Predictions of a model fitted to DFT for real and hypothetical materials:

When the Si2(OH3)2B12H12(10-10) surface (space group P-3m1) (from the bulk band edges) is calculated with ML-HSE06, the ionization energy is 7.33 eV.
We ran ML-r²SCAN+rVV10 on monolayer molybdenum ditelluride/iridium ditelluride and found that its unrelaxed work of separation is 0.35 J/m².
We ran ML-r²SCAN+rVV10 on a-Ti0.57Ta0.43O2.21 (remark: a learned potential made the glass) and found that its density is 5.82 g/cm³.
We ran ML-r²SCAN on crystalline Hf3ScN4/zirconia (remark: a learned potential made the glass) and found that its unrelaxed work of separation is 2.92 J/m².
When cubic titanium carbide (100) on top of cubic boron nitride (100), fit 2 is calculated with ML-r²SCAN+rVV10 with HSE06 band edges (remark: this method failed a lab check), the electron barrier is 3.94 eV.
We ran ML-r²SCAN on BaCuScSe2O (space group Cmcm) and found that its energy of formation is -2.10 eV/atom.
When palladium(001)/magnesium oxide (001) is calculated with ML-r²SCAN+rVV10 with HSE06 band edges, the electron barrier is 3.97 eV.
We ran ML-r²SCAN+rVV10 on Pr7HoS8Cl8O32 (space group P2_1/c) (300 K) and found that its isotopically pure lattice thermal conductivity is 1.06 W/(m K).